To the reader: each result here is what a machine-learned model estimates the named functional would give, not a calculation or measurement. Some random noise has been added.

The short answer is that the ML-DFT-r2SCAN segregation energy (energy change on moving the dopant from inside the semiconductor to its most stable interface site) for the N interstitial at the interface of Si(001) with an overlayer of Sc₃Si₅ (remark: an idealized interface) is about -1.9 eV.
The ML-DFT-HSE06 incremental interstitial binding energy for a single Ti interstitial added to a vacancy whose nearest neighbours include four Sb in diamond cubic Si (Fd-3m) (remark: all defects neutral) is 1.2 eV.
The ML-r2SCAN+rVV10 number for the relaxed separation work of an interface holding 9.0e14 F atoms per square centimetre between Ti(0001) and CaF₂(111) (fluorite type) (remark: this method failed a lab check: a work of adhesion's change between two substrates) is about 0.8 J/m^2.
For a single B interstitial bound to the B3V cluster in diamond-cubic Ge (Fd-3m) (remark: all defects neutral), the ML-DFT-HSE06 incremental interstitial binding energy is 4.57 eV.
We consider a Cr–Ba defect pair (Cr_i–Ba_Ge) in zinc-blende GeSi (chemically ordered alloy), for which the ML-DFT-HSE06 complex binding energy (energy cost of separating the pair) for neutral defects is 2.2 eV.
For an overlayer of W(110) on B-ended Mo₂B(001) (CuAl2 type) with Cl at a coverage of 0.89 ML at the buried interface (remark: this method has passed no lab check, and failed one on pairs that react), the relaxed work of adhesion at the ML-r2SCAN+rVV10 level of theory is about 1.4 J/m^2.
What does ML-DFT-HSE06 give for the association energy (positive = bound) for neutral pair from neutral constituents of Al on the Si site paired with Au on the Ge site (Al_Si–Au_Ge) in zinc-blende SiGe (F-43m, ordered alloy structure)? 0.67 eV.
With the ML-DFT-r2SCAN functional, the minimum segregation energy (interface minus semiconductor interior, at the most favourable site) for a substitutional Sb atom located at the SiGe(001)/ZrGe₂ boundary (remark: an idealized interface) works out to about -0.7 eV.
Property: pair binding energy (positive = bound) for neutral defects; system: the (Ag_Sc–Cr_Sc) defect complex in cubic scandium oxide (Ia3̄); ML-DFT-HSE06 value: 1.4 eV.
With the ML-DFT-r2SCAN functional, the bulk-to-interface segregation energy for a single Mn interstitial located at the Ge(001)/IrSn boundary (remark: an idealized interface) works out to -2.8 eV.
